Values estimated by a neural network for known or invented materials (not calculations):

crystal; space group; system; functional; defect formation energy [eV]
tetragonal lithium iron(III) oxide (LiFeO2); P41212; V_{Fe}⁰, Fe-rich; ML-r2SCAN+U; 7.77
orthorhombic BiHfVO6; Pmma; v_{O}⁰, O-rich; ML-r²SCAN; 3.98
hexagonal BaLa3YCu9Sn4; P63mc; V_{La}⁰, La-rich; ML-r²SCAN; 2.64
monoclinic ordered TiTe5.25Se0.75As2; C2/m; V_{As}⁰, As-rich; ML-r2SCAN+rVV10; 0.90
B20 manganese monogermanide; -; V_{Mn}⁰, Mn-rich; ML-r²SCAN; 0.75
hexagonal CoNi5; P-6m2; V_{Ni}⁰, Ni-rich; ML-r²SCAN; 1.33
tetragonal LiBaSb; P4/nmm; V_{Sb}⁰, Sb-rich; ML-r²SCAN; 3.58
orthorhombic Hf2B2O7; Pnma; V_{O}⁰, O-rich; ML-r²SCAN; 6.41
triclinic Sm2Zn6Ge3; P-1; V_{Ge}⁰, Ge-rich; ML-r²SCAN; 1.51
La5Ir2Al3; Cmcm; neutral Ir vacancy, Ir-rich; ML-r²SCAN; 2.61
tetragonal Y2Ag4Sb4Se11; P-4; V_{Se}⁰, Se-rich; ML-r2SCAN+rVV10; 1.64
tetragonal NaBa4SiCu4; I-4; V_{Cu}⁰, Cu-rich; ML-r²SCAN; 0.15
orthorhombic ordered Si0.75Ge0.25O2; Immm; V_{O}⁰, O-rich; ML-r²SCAN; 5.57
rhombohedral RaCuScS3; R3m; V_{S}⁰, S-rich; ML-r2SCAN+rVV10; 3.83
monoclinic Ca2FeAlO6; P21/c; V_{O}⁰, O-rich; ML-r²SCAN; 1.75
orthorhombic gallium oxyhydroxide (GaO(OH)); Pnma; V_{H}⁰, H-rich; ML-r²SCAN; 3.08